## La₂YScS₄ (001) surface [P2/m]
ML-r2SCAN+rVV10 results
electron work function: 2.93 eV

## CuZn₂GaSe₄ [I4̄2m], Cu-on-Zn antisite defect (Cu_Zn), at the allowed chemical potentials that minimize its formation energy
ML-r2SCAN with HSE06 band edges results
remark: further charges may be stable
E_form (E_F at midgap): -0.03 eV

## Pd₁₂Sn₃Sb (113) surface [P4/mmm]
an ML model of the study of adsorption in HSE06 (starting from r2SCAN's structures) results
HSE06 ΔE_ads(H): -0.71 eV

## CaLa₂CrO₆ [P1̄], neutral O vacancy defect (Vac_O), in the oxygen-rich limit
ML-r2SCAN+U results
ΔE_f: 3.64 eV

## ZrPtSn [F-43m]
ML-r2SCAN results
hole effective mass: 0.83 m0

## a-Ni–B–P (69 at.% Ni, 25 at.% B and 6 at.% P)
ML-r2SCAN results
remark: a learned potential made the glass
energy of formation: -0.19 eV per atom

## Si₃As₄ [P4̄3m]
ML-r2SCAN results
effective mass of electrons: 0.34 m0

## Tl₇Cd₂₄AuTe₃₂ [P4̄2m]
ML-r2SCAN+rVV10 results
ΔE_f: -0.41 eV per atom

## Sr₂Zr₇O₁₆ [R3̄], Sr vacancy migration, ion charge: 2, path: the easiest
ML-HSE06 on a learned potential's paths results
diffusion barrier: 1.36 eV

## Gd2Mn3Sb4S12 [P-1]
ML-r2SCAN results
estimated bandgap energy: 1.26 eV

## PbHgIn₂I₄ [C2/m]
ML-r2SCAN and r2SCAN+rVV10 results
static ε_r: 33.9

## ZrFeIrPd (110) surface [F4̄3m]
ML-r2SCAN results
electron work function: 4.16 eV